- BaPd2P3 (Amm2): ML-r²SCAN bulk elastic modulus 84 GPa
- junction between GaP0.5625As0.4375 and Al0.9375Ga0.0625As0.8125P0.1875 grown on GaAs(001): ML-HSE06 + SOC (remark: this method failed a lab check) valence band offset ΔE_v (positive if lower in Al0.9375Ga0.0625As0.8125P0.1875) 0.46 eV
- SrPd2Ag3 (P6/mmm), (10-13) slab: ML-r²SCAN vacuum work function 3.72 eV
- Fr2KYF6 (Fm-3m): ML-r²SCAN static dielectric constant 8.9